Surrogate-model predictions for known or invented materials (not simulated directly).

At the ML-r2SCAN+rVV10 with HSE06 band edges level, TiO2(100) [P42/mnm] grown on Bi2S3(100) [Pnma] shows a VBM of TiO2 relative to Bi2S3 of -1.76 eV.
At the ML-r2SCAN+U and HSE06 level, Sr6YCr(BO3)6 (space group R-3) shows a high-frequency dielectric constant of 3.04.
According to ML-r2SCAN+rVV10, SrBrCl (space group C2/c) has a conduction-band effective mass of 0.45 m_0.
At the ML model of the study of adsorption in HSE06+D4 (starting from r2SCAN's structures) level, a (100) slab of SrCo2B2 (space group I4/mmm) shows an energy change on hydrogen adsorption using the HSE06 hybrid functional with Grimme's D4 dispersion of -1.09 eV.
According to ML-r2SCAN+rVV10, the berlinite-type GaPO4(01−12)–Os(0001) interface (remark: this method failed a lab check) has a separation work of 1.39 J/m^2.
At the ML-r2SCAN level, a-Ge–Ta–O–N (24.6 at.% Ge, 8.2 at.% Ta, 61.8 at.% O and 5.4 at.% N) (remark: a learned potential made the glass) shows a predicted E_gap (incl. tail states) of 3.22 eV.
According to ML-r2SCAN with hybrid band edges, SiGe with an a-La0.6Zr0.4O0.91Ge0.39 overlayer (remark: a learned potential made the glass; this method failed a lab check) has a conduction band offset (CBO, barrier for electrons) of 1.52 eV.
According to ML-PBEsol, HfIn2B2Pd3Au2 (space group P1) has a ΔEf of -0.40 eV per atom.
According to an ML model of a dielectric-dependent hybrid with spin–orbit coupling, the interface of β-Al0.25In0.5Ga1.25O3 with β-Al0.75In0.5Ga0.75O3, coherently strained to (010)-oriented β-Al0.75Ga1.25O3 (remark: this method failed a lab check) has a VBM of β-Al0.25In0.5Ga1.25O3 relative to β-Al0.75In0.5Ga0.75O3 of 0.10 eV.
According to ML-r2SCAN, a (111) slab of La6In5Ge (space group Cmmm) has an E_surf of 0.87 J/m^2.
According to ML-r2SCAN, a neutral vacant O site in La2GdHfO5N (space group Cmc21) (under oxygen-rich conditions) has an E_f of 6.61 eV.
At the ML-r2SCAN level, Li3U3Zn16Co6B8 (space group Imm2) shows a predicted energy gap of 0.00 eV.
According to ML-r2SCAN+rVV10, a-La–Ba–Si–O (16.6 at.% La, 13.4 at.% Ba, 10.5 at.% Si and 59.4 at.% O) (remark: a learned potential made the glass) has a Young's modulus of 59 GPa.
According to ML-r2SCAN with HSE06's shift, a-Se3S (remark: a learned potential made the glass; this method failed a lab check) has a predicted Tauc optical gap of 1.65 eV.
At the ML-r2SCAN+rVV10 level, a-AsTe (atomic ratio As:Te = 96:4) (remark: a learned potential made the glass) shows a formation energy of 0.12 eV per atom.
At the ML-r2SCAN+U and HSE06 level, Pm2MgSO7 (space group P4/mbm) shows a high-frequency dielectric constant of 3.45.